# Properties predicted by machine learning for known or invented materials

ML-r²SCAN+rVV10 with HSE06 band edges gives CuPd(110) on top of La-terminated La₂SiO₅(010) (X1 oxyorthosilicate type) a Schottky barrier height for electrons of 2.9 eV. ML-r²SCAN+rVV10 predicts that the TiO(001)/Ho(0001) interface (remark: this method failed a lab check) has an interface separation energy of 2.6 J/m2. ML-r²SCAN gives K₂ZnTe₄ (Pnma) a rigidity modulus of 10 GPa. ML-r²SCAN+rVV10 gives Ru(11-20)/ML phosphorene a W_ad (unrelaxed) of 6.1 J/m2. an ML model of a dielectric-dependent hybrid with spin–orbit coupling gives PbHf0.25Ti0.75O3/SrSn0.5Ti0.5O3 on Ba0.5Sr0.5TiO3(001) (remark: this method failed a lab check) a valence band step from SrSn₀.₅Ti₀.₅O₃ to PbHf₀.₂₅Ti₀.₇₅O₃ of 1.4 eV. ML-r²SCAN gives TiCu2Al on InAlAs2(110) a specific interface energy γ_i of 1.0 J/m2. ML-r²SCAN+rVV10 predicts that non-crystalline As₀.₀₇Sb₀.₂₈P₀.₁₆Te₀.₄₉ (remark: a learned potential made the glass) has a density of 5.5 g/cc. ML-r²SCAN+rVV10 predicts that double-layer TcCl₃ (remark: this method failed a lab check) has a separation work of 0.23 J/m2.